Neural-network predictions for possibly hypothetical materials (not first-principles results):

compound  space group  functional  ΔH_f [eV per atom]
Ir₃MgO₂₄S₆  R3  ML-DFT-r2SCAN  -1.31
IrLa₄ReSiY₃  Immm  ML-DFT-r2SCAN  -0.36
Ba2La2CoW2O12  R-3m  ML-r²SCAN+U  -2.93
Nb₃Sc₂Si₃  Amm2  ML-DFT-r2SCAN  -0.73